{"formula": "Sc5Ni4Ru", "sg": "P4/mmm", "xc": "ML-r2SCAN", "unscreened free-carrier plasma energy ħω_p [eV]": 5.29}
{"formula": "AuIr2Ag", "sg": "P4/mmm", "xc": "ML-r2SCAN", "Fermi velocity v_F (rms) [×10⁵ m/s]": 5.78}
{"formula": "Gd4O4Se3", "sg": "Amm2", "xc": "ML-r²SCAN+rVV10", "Young's modulus [GPa]": 101}
{"formula": "rhombohedral Sr2NaKCl6", "sg": "R3", "xc": "ML-r²SCAN+rVV10 shifted to the HSE06 gap", "predicted absorption onset relative to the band gap [eV]": 0.072}
{"formula": "tetragonal Th3CeGe4", "sg": "P4/mmm", "xc": "ML-r²SCAN+rVV10", "E_coh [eV atom⁻¹]": 5.82}
{"formula": "Ba2LaBi4Sb", "sg": "Pmm2", "xc": "ML-r²SCAN+rVV10", "C66 [GPa]": 24.6}
{"formula": "monoclinic Pt2K2S5", "sg": "C2/c", "xc": "ML-r²SCAN+rVV10 and r²SCAN", "E_bind of the hole polaron [meV]": 37}
{"formula": "orthorhombic ZnBaSe2O7", "sg": "Ama2", "xc": "ML-r2SCAN", "phonon cut-off frequency ν_max [cm⁻¹]": 893}